formula; theory; remark; energy of formation from the elements [eV atom⁻¹]
melt-quenched amorphous Si4N (2.382 g/cm3); ML-r2SCAN+rVV10; a learned potential made the glass; -0.1
melt-quenched amorphous InH (atomic ratio In:H = 70:30, 2.072 g/cm3); ML-r2SCAN+rVV10; a learned potential made the glass; 0.0